Learned estimates of DFT results (not calculations)

formula & symmetry & system & functional & result \\
\hline
CuTi$_2$TaO$_6$ & P$\bar{1}$ & - & ML-r2SCAN+rVV10 & formation energy -2.8 eV/atom \\
In$_3$SbSe$_3$ & Pm & (010) face & ML-DFT (r2SCAN) & surface energy σ 0.4 J m-2 \\